Machine-learning estimates for known or invented materials

ordered AgInTe0.5S1.5 (#5), indium antisite on the silver site, at the chemical potential limit most favorable to the defect by ML-r²SCAN+rVV10 with HSE06 band edges (remark: further charges may be stable) => formation energy with Fermi level in mid gap 0.49 eV